These calculated values have been blurred a little, so none is exact.

Using approximate HSE, we find that the association energy (Mg_{B}^1- + Mg_{B}^1- ⇌ (Mg_{B}-Mg_{B})^2-, energy cost of separating the pair) for Mg on B's site next to Mg on B's site in BN (F-43m) is -0.7 eV.
The association energy (C_{B}^1+ + V_{N}^0 ⇌ (C_{B}-V_{N})^1+, energy cost of separating the pair) obtained with approximate HSE for C on B's site next to a vacancy of N in h-BN (P63/mmc) (remark: C_B–v_N can rearrange into a lower defect) is about 0.9 eV.
The approximate r²SCAN number for the association energy (Ti_{Si}^0 + V_{C}^0 ⇌ (Ti_{Si}-V_{C})^0, energy cost of separating the pair) of Ti on Si's site next to a vacancy of C in 4H-SiC (P63mc) is 2.2 eV.
As for a defect pair of interstitial F and interstitial F in monoclinic ZrO2 (P21/c) (remark: the host may rearrange around F_i–F_i(0); the host may rearrange around F_i(0); F_i can rearrange into a lower defect), the association energy (F_{i}^0 + F_{i}^0 ⇌ (F_{i}-F_{i})^0, energy cost of separating the pair) with approximate r²SCAN comes out at about 1.17 eV.
According to approximate HSE, the association energy (Hf_{Ge}^0 + Hf_{Ge}^0 ⇌ (Hf_{Ge}-Hf_{Ge})^0, energy cost of separating the pair) for Hf on Ge's site next to Hf on Ge's site in α-quartz GeO2 (P3121) equals about 0.15 eV.
Approximate HSE association energy (EF at the CBM, energy cost of separating the pair) for a defect pair of F replacing O and interstitial H in monoclinic ZrO2: about 0.36 eV.
Evaluating the association energy (EF at the VBM, energy cost of separating the pair) for a defect pair of As replacing Si and Ga replacing Si in zincblende Si0.5Ge0.5 (F-43m, long-range-ordered alloy) (remark: As_Si–Ga_Si(0) can rearrange into a lower defect) with approximate HSE gives about 0.7 eV.
Q: What is the approximate HSE association energy (EF at midgap, energy cost of separating the pair) for Te on As's site next to a vacancy of As in zinc-blende AlAs (F-43m) (remark: Te_As–v_As can rearrange into a lower defect)? A: 0.1 eV.
Our approximate r²SCAN estimate of the association energy (As_{B}^0 + Si_{B}^1+ ⇌ (As_{B}-Si_{B})^1+, energy cost of separating the pair) for As on B's site next to Si on B's site in cubic BAs (F-43m) is -0.26 eV.
The table lists the approximate r²SCAN association energy (Mo_{In}^3+ + Si_{In}^1+ ⇌ (Mo_{In}-Si_{In})^4+, energy cost of separating the pair) for Mo on In's site next to Si on In's site in bixbyite In2O3 (Ia-3) as -0.4 eV.
With exchange and correlation described by approximate PBE0, the association energy (Al_{Hf}^0 + Sc_{Hf}^0 ⇌ (Al_{Hf}-Sc_{Hf})^0, energy cost of separating the pair) for a defect pair of Al replacing Hf and Sc replacing Hf in ferroelectric orthorhombic HfO2 (remark: the host may rearrange around Al_Hf–Sc_Hf(0)) is 1.9 eV.
For a defect pair of C replacing O and La replacing Al in α-Al2O3 (remark: the host may rearrange around C_O–La_Al(+2)), the approximate PBE0 association energy (C_{O}^2+ + La_{Al}^0 ⇌ (C_{O}-La_{Al})^2+, energy cost of separating the pair) is about 2.77 eV.
The approximate r²SCAN data give the association energy (F_{O}^1+ + H_{i}^1- ⇌ (F_{O}-H_{i})^0, energy cost of separating the pair) for a defect pair of F replacing O and interstitial H in ferroelectric orthorhombic HfO2 as about 0.47 eV.
Note on a defect pair of Si replacing In and an As-site vacancy in CuAu-I ordered In0.5Ga0.5As (P-4m2, long-range-ordered alloy) (remark: the host may rearrange around Si_In–v_As(0)): association energy (EF at the CBM, energy cost of separating the pair) with approximate HSE is -0.29 eV.
The approximate HSE value of the association energy (EF at midgap, energy cost of separating the pair) for a defect pair of C replacing O and interstitial H in HfO2 (Pca21) is about 1.39 eV.
Going by approximate PBE0, the association energy (C_{O}^4+ + C_{O}^4+ ⇌ (C_{O}-C_{O})^8+, energy cost of separating the pair) for C on O's site next to C on O's site in monoclinic HfO2 (P21/c) (remark: C_O–C_O(+8) may not be converged; the host may rearrange around C_O–C_O(+8); a level of C_O–C_O may be missing) should be -2.4 eV.
For the association energy (Sc_{Hf}^1+ + Y_{Hf}^0 ⇌ (Sc_{Hf}-Y_{Hf})^1+, energy cost of separating the pair) of a defect pair of Sc replacing Hf and Y replacing Hf in ordered Hf0.5Zr0.5O2 (Pc, long-range-ordered alloy) (remark: the host may rearrange around Sc_Hf–Y_Hf(+1); the host may rearrange around Sc_Hf(+1)), approximate r²SCAN yields about -0.2 eV.
Question: For a defect pair of N replacing C and P replacing Si in 3C-SiC (F-43m), what is the association energy (EF at midgap, energy cost of separating the pair) in approximate HSE? Answer: about -1.36 eV.
